1. K1 Li5 Nb6 O12 (P6₃/mmc, no. 194), (101̄1) surface: ML-DFT (r2SCAN) specific surface energy 1.7 J/m^2
2. Co6 Fe1 (I4₁/a, no. 88): ML-DFT (r2SCAN) (remark: without LO-TO splitting) ω_max(Γ) 285 cm⁻¹